Estimated by a model fitted to DFT

cubic ScPd3(100) on monoclinic Al2O3(100) by estimated r²SCAN+rVV10 (remark: this method failed a lab check: work of separation) → work per unit area to separate the interface into two free surfaces 1.23 J m-2